Compound	Space group	Functional	Result
Heusler DyPd2In	-	ML-r²SCAN	plasmonic FOM (−Re ε/Im ε) at 633 nm 1.6
Ta5RhCo4	P4/mmm	ML-r²SCAN	Poisson ratio (ν) 0.34
triclinic Mg6Al3As24P	#2	ML-GW (G0W0 from r²SCAN)	predicted direct band gap 1.8 eV
rhombohedral Bi2Te3(0001)/orthorhombic Sb2S3(100)	-	ML-r²SCAN+rVV10 with HSE06 band edges	conduction band step from Sb2S3 to Bi2Te3 -1.2 eV
orthorhombic ordered Zn0.5Cd0.5In3	#38	ML-r²SCAN	ε″ (interband, 5 eV) 0.9
orthorhombic Al4B2Se9	#44	ML-GW (G0W0 from r²SCAN)	predicted direct gap Eg,dir with spin-orbit coupling included 2.8 eV
Mn3Nb2Co3Pt25	I-4m2	ML-r²SCAN	largest phonon DOS gap 2 cm-1
triclinic KHSeO3	#2	ML-r²SCAN	highest Γ-point LO phonon wavenumber 3183 cm-1